Values estimated by a neural network for possibly hypothetical materials (not first-principles results)

Crystal & Space group & Case & Functional & Remark & Result \\
\hline
monoclinic LaGaTe2 & #11 & - & ML-r2SCAN+rVV10 & without LO-TO splitting & top zone-centre optical mode 190 1/cm \\
cubic Cu6AlO8Cl & #225 & - & ML-DFT-r2SCAN & - & E_form -1.13 eV per atom \\
MgSTe (Te fraction 0.5625)–MgSe heterointerface, pseudomorphic on GaAs(001) & - & - & ML-HSE06 + SOC & this method failed a lab check & conduction band offset E_c(MgSe) − E_c(MgS0.4375Te0.5625) -0.05 eV \\
La2TiPO6 & P21/c & (100) surface & ML-DFT-r2SCAN & - & surface energy 0.92 J/m2 \\
triclinic SrPrFeSbO6 & #1 & - & ML-r2SCAN+U & - & electron band mass 0.51 m_0 \\
amorphous Ti50Al34Zr16 oxide & - & - & ML-DFT-r2SCAN & a learned potential made the glass & ε(0) 20.4 \\
triclinic K2ScTl3AgF10 & #2 & - & ML-DFT-HSE06 & - & static dielectric constant 15.1 \\
Ga2AsSb(110)/NbGa3 interface & - & - & ML-DFT-r2SCAN & - & interface energy 1.06 J/m2 \\
HfVBi2Sb2 & P4mm & - & ML-DFT-r2SCAN & - & bare plasma frequency ω_pl 3.16 eV \\
glassy Se60Sb23Si9In8 & - & - & ML-r2SCAN with HSE06's shift & a learned potential made the glass; this method failed a lab check & estimated optical band gap (Tauc) 1.57 eV \\
Ti6GaAg & Amm2 & (001) surface & ML-DFT-r2SCAN & - & surface energy 1.79 J/m2 \\
orthorhombic Li2ZnSiSe2S2 & #42 & - & ML-DFT-HSE06 & - & estimated bandgap 3.31 eV \\
Ba3SrV2Ga2O12 & Pbcm & - & ML-DFT-HSE06 & - & estimated bandgap 4.35 eV \\
glassy Ge63As34Sb3 & - & - & ML-r2SCAN with HSE06's shift & a learned potential made the glass; this method failed a lab check & estimated optical band gap (Tauc) 0.46 eV \\
tetragonal ZrNi4Co8 & #139 & - & ML-DFT-r2SCAN & - & bare plasma frequency ω_pl 3.84 eV \\
Fm-3m LiI(100) on Pbca PdS2(001) & - & - & ML-r2SCAN+rVV10 & this method failed a lab check & ideal work of separation (W_sep) 0.31 J/m2 \\